{"formula": "crystalline W3IrC4 on amorphous HfO2", "xc": "ML-r2SCAN", "remark": "a learned potential made the glass", "work per unit area to separate the interface without relaxation [J/m²]": 1.81}
{"formula": "single-layer α-In2Se3 (tetrahedral In down) in contact with Td-MoTe2", "xc": "ML-r2SCAN+rVV10 with HSE06 band edges", "remark": "this method failed a lab check", "electron barrier height [eV]": 0.81}
{"formula": "Fd-3m PrPt2(110) on Pnma LaGaO3(001)", "xc": "ML-r2SCAN+rVV10 with HSE06 band edges", "remark": "this method failed a lab check; 4f levels left out", "electron barrier height [eV]": 2.23}
{"formula": "tetragonal Ni2GeCrAs4", "sg": "#82", "xc": "ML-r2SCAN+rVV10", "predicted electronic band gap [eV]": 0.00}
{"formula": "Cmc2_1 Bi2SiO5(100)/C2/c BiVO4(010) interface", "xc": "ML-r2SCAN+rVV10 with HSE06 band edges", "hole barrier from Bi2SiO5 into BiVO4 [eV]": -0.41}
{"formula": "I4_1/a BaWO4(001)/Fddd Ag2SeO4(001) interface", "xc": "ML-r2SCAN+rVV10 with HSE06 band edges", "hole barrier from BaWO4 into Ag2SeO4 [eV]": -1.24}
{"formula": "orthorhombic SrAl2SiO6", "sg": "#25", "xc": "ML-HSE06", "clamped-ion dielectric permittivity ε(∞)": 2.69}
{"formula": "Tl2In2SeTe3", "sg": "Fmm2", "case": "(100) surface", "xc": "ML-r2SCAN+rVV10", "ionization potential [eV]": 5.16}